To the reader: each result here is what a machine-learned model estimates the named functional would give, not a calculation or measurement. Some random noise has been added.

Going by surrogate DFT (r2SCAN), the best-site segregation energy (interface minus semiconductor interior) for an interstitial tantalum atom sitting between the La5Si3 (relaxed from COD 1531377) film and the Ge(001) surface (remark: an idealized interface) should be about -4.3 eV.
Within the surrogate r²SCAN+rVV10 approximation, the relaxed separation energy per unit area for a layer of Ag(111) on a substrate of Mo-terminated Mo3Si(001) with carbon at a dose of 4.2e14 cm^-2 sandwiched between them (remark: this method has passed no lab check, and failed one on pairs that react) takes the value 1.8 J m-2.
Within surrogate r²SCAN+rVV10, the work of separation (relaxed separated slabs minus the joined interface, per unit area, with the impurity on its preferred side) for In(101) on tetragonal zirconia-type ZrO2(101) with 6.2 aluminum atoms per square nanometre trapped beneath the film (remark: this method failed a lab check: a work of adhesion's change between two substrates) comes to about 1.2 J m-2.
The solute segregation energy (energy with the dopant at its preferred interface site less that with it in the semiconductor) for chromium at an interstitial site at the boundary between Si(001) and a film of Au3Cu (remark: an idealized interface), according to surrogate DFT (r2SCAN), is -1.3 eV.
For Al on Ge's site next to Cd on Ge's site in diamond-cubic Ge (Fd-3m), the pair binding energy (positive = bound) for neutral pair from neutral constituents expected from surrogate hybrid DFT (HSE06) is about 0.5 eV.
Estimated segregation energy (energy change on moving the dopant from inside the semiconductor to its most stable interface site) for an extra chromium atom between lattice sites at the junction of ReSi and Si(111) (remark: an idealized interface) (surrogate DFT (r2SCAN)): -1.63 eV.
This section concerns Pd(001) in contact with bixbyite-type In2O3(110) across an interface containing 1/4 ML of fluorine (remark: not checked against measurements), whose relaxed work of adhesion in surrogate DFT (r2SCAN) is 0.9 J m-2.
Property: bulk-to-interface segregation energy; system: the Ga_Si substitutional defect at the interface that SiGe(001) forms with ScPt (relaxed from COD 1523662) (remark: an idealized interface); surrogate DFT (r2SCAN) value: -1.33 eV.
Next is Rh(111)/rutile-type TiO2(110) with 3.9 atoms/nm² of sulfur between film and substrate (remark: this method failed a lab check: a work of adhesion's change between two substrates), where surrogate r²SCAN+rVV10 puts the relaxed work of separation at about 0.49 J m-2.
Here the pair binding energy (energy cost of separating the pair) for neutral pair from neutral constituents for a defect pair of a vacant strontium site and an interstitial chromium atom in antiferrodistortive strontium titanium oxide is given by surrogate hybrid DFT (HSE06) as 5.7 eV.
As for phosphorus occupying one Si site at the boundary between SiGe(110) and a film of NiSi (MnP type) (remark: an idealized interface), the dopant segregation energy with surrogate DFT (r2SCAN) comes out at about -0.81 eV.
The dopant segregation energy (positive if the dopant prefers the semiconductor interior to every interface site) for a single fluorine interstitial sitting between the Zr2Ag (relaxed from COD 1509570) film and the Si(001) surface (remark: an idealized interface), according to surrogate DFT (r2SCAN), is -2.64 eV.
